Output of a DFT surrogate for known or invented materials (not calculations):

With ML-r²SCAN, we obtain for amorphous SiO2/HfO2 with an oxide layer of 75% Po and 25% Sc (remark: a learned potential made the glass; this method failed a lab check; the HfO2 is largely crystalline) a shift in threshold voltage of -0.777 V. Calculations on a-GeSbSe (atomic ratio Ge:Sb:Se = 5:5:90) with ML-r2SCAN with HSE06's shift (remark: a learned potential made the glass; this method failed a lab check) yield an estimated optical band gap (Tauc) of 1.44 eV.